LiNdPtO4 (Pbcn) was studied in ML-r²SCAN (remark: without LO-TO splitting), where its maximum zone-center phonon frequency (no LO-TO splitting) equals 681 1/cm.